# Estimates from a network trained on simulations for real and hypothetical materials

ML-r²SCAN gives Ca3Cu16La9Mn3Nb (space group Amm2, no. 38) a cohesive energy of 3.91 eV/atom.
ML-r²SCAN predicts that Co5Mn2 (space group Pmmn, no. 59) has a cohesive energy of 4.30 eV/atom.